| crystal | space group | case | theory | remark | result |
|---|---|---|---|---|---|
| KTaO3/PbZrO3 (substrate: KTaO3(001)) | - | - | an ML model of a dielectric-dependent hybrid + spin-orbit coupling | this method failed a lab check | conduction band offset of PbZrO3 with respect to KTaO3 0.35 eV |
| In(101)/MoTe2 monolayer | - | - | ML-r2SCAN+rVV10 with HSE06 band edges | this method failed a lab check | electron barrier height 0.36 eV |
| TiO(SO4) | P4/n, tetragonal | - | ML-r2SCAN+D4 | - | rigidity modulus 52 GPa |
| CuGa2/InAlP2(110) Schottky junction | - | - | ML-r2SCAN meta-GGA | - | interfacial energy σ 0.65 J/m^2 |
| Ba6Co5Se11 | C2/m | (001) surface | ML-r2SCAN meta-GGA | - | surface formation energy 0.43 J/m^2 |
| a-Pb17.8Al12.4Hf11.2O58.7 | - | - | ML-r2SCAN meta-GGA | a learned potential made the glass | static relative permittivity 17.5 |
| hexagonal CdS(0001)A covered by NbGe2(10-10) | - | - | ML-r2SCAN+rVV10 | this method failed a lab check | work of separation 1.53 J/m^2 |
| LaOF | P4/nmm, tetragonal | - | ML-r2SCAN meta-GGA | - | direction-averaged phonon thermal conductivity of the isotopically pure crystal at 300 K from the Boltzmann transport equation with r2SCAN 6.9 W/(m K) |
| RhSb/SiGe(110) Schottky junction | - | - | ML-r2SCAN meta-GGA | - | interfacial energy σ 0.22 J/m^2 |
| cubic GeTe(100) covered by FeGa3(001) | - | - | ML-r2SCAN+rVV10 | this method failed a lab check | work of separation 1.58 J/m^2 |
| Zn8SbGe2 | C2/m | - | ML-r2SCAN meta-GGA | - | estimated energy band gap 0.00 eV |
| C15H12O4 | P21 | - | ML-r2SCAN+rVV10 | - | formation enthalpy -0.21 eV/atom |
| Cs2NaLuAs2 | Ibam, orthorhombic | (011) surface | ML-r2SCAN+rVV10 | - | ionization potential (IP) 2.76 eV |
| NaNdTe2 | R-3m, rhombohedral | (0001) surface, from the bulk band edges | ML-HSE06 hybrid DFT | 4f levels left out | ionization potential (IP) 3.76 eV |
| N2O3 | Pnma | - | ML-HSE06+D3 | - | formation enthalpy -0.02 eV/atom |
| LiBiSe2 | Cc, monoclinic | - | ML-r2SCAN meta-GGA | - | rigidity modulus 17.5 GPa |
| AlAs(111)A covered by Ag(111) | - | - | ML-r2SCAN+rVV10 | this method failed a lab check | work of separation 1.25 J/m^2 |
| PrFeSi | Immm | - | ML-r2SCAN meta-GGA | - | free-carrier plasma frequency 1.76 eV |
| Sr2Ca4InGa2 | Pnc2, orthorhombic | - | ML-r2SCAN meta-GGA | - | bulk modulus B 27.1 GPa |
| CdInPSe | R3m, rhombohedral | Li substitutional on Cd | ML-r2SCAN+rVV10 with HSE06 band edges | further charges may be stable | acceptor level (0/−) above Ev 0.10 eV |
| FePt4Ag | Pbcm, orthorhombic | - | ML-r2SCAN meta-GGA | - | free-carrier plasma frequency 4.88 eV |
| monolayer BiOBr on Al(100) | - | - | ML-r2SCAN+rVV10 | - | ideal work of separation (unrelaxed) 0.26 J/m^2 |
| DyTmTi2Ge | Cmmm, orthorhombic | neutral Ge vacancy, Ge-rich | ML-r2SCAN meta-GGA | - | formation energy 3.94 eV |
| Zr3Pd4Sb4 | P-43m, cubic | at 300 K | ML-r2SCAN meta-GGA | - | κL (isotopically pure) 8.3 W/(m K) |